Output of a DFT surrogate for known or invented materials (not simulated directly):

Pnma YAlO3(100) on I-43m Li3NbO4(110) was studied in ML-r2SCAN+rVV10 with HSE06 band edges, where its valence-band offset (YAlO₃ minus Li₃NbO₄) equals 0.0 eV.